A fitted model's guesses for materials that may not exist

When Mg₃Sc₃Cu₂O₄ (P2₁/m) is calculated with ML-r²SCAN, the ZPVE is 53.0 meV per atom.